Sb3PbB (#221) | ML-r²SCAN, quasi-harmonic to first order | r²SCAN orientation-averaged coefficient of linear thermal expansion at room temperature 14.2 ppm/°C
GeIrS (#14) | ML-r²SCAN+rVV10 | orientation-averaged linear expansion coefficient α(300 K) 6.1 ppm/°C
BaSn4PtO10 (#4) | ML-r²SCAN, quasi-harmonic to first order | r²SCAN orientation-averaged coefficient of linear thermal expansion at room temperature 5.0 ppm/°C
TlF (P4/ncc) | ML-r²SCAN, quasi-harmonic to first order | r²SCAN orientation-averaged coefficient of linear thermal expansion at room temperature 29.2 ppm/°C
Sn3Cu3O (#160) | ML-r²SCAN | orientation-averaged linear expansion coefficient α(300 K) 17.3 ppm/°C
SrRuO4 (#14) | ML-r²SCAN, quasi-harmonic to first order | r²SCAN orientation-averaged coefficient of linear thermal expansion at room temperature 9.5 ppm/°C
calcium molybdate (#88) | ML-r²SCAN | orientation-averaged linear expansion coefficient α(300 K) 12.6 ppm/°C
Mg2TeSe (#92) | ML-r²SCAN+rVV10 | orientation-averaged linear expansion coefficient α(300 K) 5.2 ppm/°C
nickel pyrovanadate (#15) | ML-r²SCAN | orientation-averaged linear expansion coefficient α(300 K) 3.7 ppm/°C
Hf2Ni6Ge (#164) | ML-r²SCAN, quasi-harmonic to first order | r²SCAN orientation-averaged coefficient of linear thermal expansion at room temperature 11.1 ppm/°C
Zr2Al3Cr3Fe6B18 (Pmmm) | ML-r²SCAN, quasi-harmonic to first order | r²SCAN orientation-averaged coefficient of linear thermal expansion at room temperature 6.7 ppm/°C
delafossite AuAlO2 (#166) | ML-r²SCAN, quasi-harmonic to first order | r²SCAN orientation-averaged coefficient of linear thermal expansion at room temperature 7.1 ppm/°C